Crystal, Space group, Theory, Estimated bandgap [eV]
ZrLu₂O₅, Cmcm, ML-HSE06, 5.81
Pd₃Mo₄Cu₄ZnY₂, Cm, ML-HSE06, 0.00
OsNaRbI₆, P312, ML-HSE06, 1.06
SnPbPt₂Th₂, P-4m2, ML-HSE06, 0.64
Hf₂Ba₃Se₇, I4/mmm, ML-HSE06, 0.99
Ge5Te4Se, C2/m, ML-HSE06, 0.26
La6SiSn3Pb3Se16, Cmcm, ML-HSE06, 1.40
C12H14N4O6Zn, P-1, ML-DD-r2SCANH with spin-orbit coupling, 5.64
C₆H₂CdI₂O₄, P2₁/c, ML-HSE06, 3.73
SnAgAsSe₃, P2₁/m, ML-HSE06, 0.79
Mg16SeS7Br16, C2/m, ML-HSE06, 4.23
AuAgK₄P₂, C2/m, ML-HSE06, 1.67
Tl2MgUSe4, P2/m, ML-HSE06, 1.56
SnTe₂S₆, R3, ML-HSE06, 1.44
Y2ScAs6P12Pd12, Pmmn, ML-HSE06, 0.00
Sn4Sb4Te8Se, P4222, ML-HSE06, 0.30